Estimated by a model fitted to DFT

Within surrogate r²SCAN+rVV10, TaSe3(001) (P21/m) grown on MgAg(110) (Pm-3m) is found to have a W_sep of 1.2 J m⁻². C2/m Hf2Te(100) on Immm RbO(011) was studied in surrogate r²SCAN+rVV10 (remark: this method failed a lab check: work of separation), where its W_sep equals 0.29 J m⁻². Within surrogate r²SCAN+rVV10, N-ended δ-MoN-structured MoN(11−20) with a Ce(111) overlayer (remark: this method has passed no lab check, and failed one on pairs that react) is found to have a W_sep of 3.53 J m⁻². In2O3(01−12) (corundum type) with a W(110) overlayer was studied in surrogate r²SCAN+rVV10 (remark: this method failed a lab check: a work of adhesion's change between two substrates), where its W_sep equals 3.06 J m⁻². Within surrogate r²SCAN+rVV10, P-31c Ti3O(10-11) on Pnma NiSi(001) is found to have a W_sep of 4.27 J m⁻². La4Ti3O12(0001) (R-3) grown on Ca2SnO4(010) (Pbam) was studied in surrogate r²SCAN+rVV10, where its W_sep equals 1.32 J m⁻². Within surrogate r²SCAN+rVV10, Pm-3m Mg3NF3(100) on Fm-3m LaP(100) is found to have a W_sep of 1.19 J m⁻². Within surrogate r²SCAN+rVV10, ScPt3(111) (Pm-3m) grown on AgBr(100) (Fm-3m) (remark: this method failed a lab check: work of separation) is found to have a W_sep of 1.36 J m⁻². Within surrogate r²SCAN+rVV10, BaAgP(0001) (P63/mmc) grown on BaMg2P2(0001) (P-3m1) is found to have a W_sep of 0.75 J m⁻². AlB2(0001) (P6/mmm) grown on Ti2C(111) (Fd-3m) was studied in surrogate r²SCAN+rVV10, where its W_sep equals 7.07 J m⁻². Within surrogate r²SCAN+rVV10, P42/mnm V8N(100) on P-3m1 TiSe2(0001) is found to have a W_sep of 2.62 J m⁻². Pm-3m TbHg(111) on Fm-3m K2Se(111) was studied in surrogate r²SCAN+rVV10 (remark: this method failed a lab check: work of separation), where its W_sep equals 0.88 J m⁻².